A fitted model's guesses for possibly hypothetical materials (not first-principles results).

compound, space group, theory, imaginary part of the dielectric constant due to interband transitions at 1.5 eV
tetragonal Cr14 Ge15 W21, P42/m, ML-r2SCAN, 33.5